{"formula": "PdAuIn2", "sg": "Fm-3m", "case": "(100) surface", "xc": "an ML model of the study of adsorption in HSE06 (starting from r2SCAN+rVV10's structures)", "adsorption energy of H by HSE06 [eV]": 0.17}
{"formula": "orthorhombic Tm3ErSi2Se2O8", "sg": "Pbcm, No. 57", "xc": "ML-r²SCAN", "electronic permittivity": 4.72}